# Properties predicted by machine learning (not simulated directly)

an ML model of a dielectric-dependent hybrid + SOC gives Sr0.5Ca0.5ZrO3/LaIn0.25Lu0.75O3 on BaSnO3(001) (remark: this method failed a lab check) a valence band offset of Sr0.5Ca0.5ZrO3 with respect to LaIn0.25Lu0.75O3 of -0.85 eV.
an ML model of a dielectric-dependent hybrid + SOC predicts that the β-Ga2O3–β-AlGaO3 heterointerface, strained to β-Lu2O3 (001) (remark: this method failed a lab check) has a valence band offset of β-Ga2O3 with respect to β-AlGaO3 of 0.12 eV.
an ML model of a dielectric-dependent hybrid + SOC predicts that the La0.5Bi0.5Al0.75Sc0.25O3–La0.5Bi0.5Ga0.25Sc0.75O3 heterointerface, strained to BaZrO3 (001) (remark: this method failed a lab check) has a valence band offset of La0.5Bi0.5Al0.75Sc0.25O3 with respect to La0.5Bi0.5Ga0.25Sc0.75O3 of -0.23 eV.
an ML model of a dielectric-dependent hybrid + SOC predicts that the potassium niobate–yttrium orthoaluminate heterointerface, strained to CaZrO3 (001) (remark: this method failed a lab check) has a valence band offset of KNbO3 with respect to YAlO3 of 0.34 eV.
an ML model of a dielectric-dependent hybrid + SOC gives the PbTi0.25Hf0.75O3–Sr0.5Pb0.5Sn0.5Ge0.5O3 heterointerface, strained to Ba0.5Pb0.5SnO3 (001) (remark: this method failed a lab check) a valence band offset of PbHf0.75Ti0.25O3 with respect to Sr0.5Pb0.5Sn0.5Ge0.5O3 of 0.40 eV.
an ML model of a dielectric-dependent hybrid + SOC predicts that the lanthanum indate–Ba0.5Pb0.5Zr0.5Sn0.5O3 heterointerface, strained to BaTiO3 (001) (remark: this method failed a lab check) has a valence band offset of LaInO3 with respect to Ba0.5Pb0.5Zr0.5Sn0.5O3 of -0.03 eV.
an ML model of a dielectric-dependent hybrid + SOC gives β-Al0.75In0.5Ga0.75O3/β-Al0.25In0.25Ga1.5O3 on β-Sc2O3(010) (remark: this method failed a lab check) a valence band offset of β-Al0.75In0.5Ga0.75O3 with respect to β-Al0.25In0.25Ga1.5O3 of 0.05 eV.
an ML model of a dielectric-dependent hybrid + SOC gives BaTiO3/SrHfO3 on Ba0.5Sr0.5Zr0.25Hf0.75O3(001) (remark: this method failed a lab check) a valence band offset of BaTiO3 with respect to SrHfO3 of 0.93 eV.